HfGeO4(001) on top of Hf(10-10)
functional: ML-r²SCAN+rVV10
shortest distance across the interface: 2.06 Å

Co12SiB5 in No. 71
functional: ML-r2SCAN
absolute value of the spin polarization at E_F: 39.9 %

MnSc2TiO6 in No. 2
functional: ML-r²SCAN+U
VB1–VB2 splitting in the spin channel of the VBM: 0.060 eV

Ag2CdO4 in No. 88, missing O atom (V_O)
functional: ML-DD-RSH-CAM
remark: further charges may be stable
E_c − ε(0/-): 0.50 eV

Ta6CrGe in No. 200
functional: ML-r2SCAN
absorptive part of the interband relative permittivity at 1.25 eV: 50.5

Ba2ZrSnO6 in No. 225
functional: ML-r2SCAN
crystallographic density D_x: 6.68 g cm⁻³

Y7Sc4SbN12 in P3m1
functional: ML-r2SCAN
atomization energy per atom: 6.21 eV/atom

LiEuBaSe3 in No. 62
functional: ML-r2SCAN
V/N: 27.4 Å³ per atom